Machine-learning estimates (not simulated directly):

Al3Sc(111) on YF3(111) (β-YF3 structure); ML-r2SCAN+rVV10 with HSE06 band edges; n-type SBH: 3.38 eV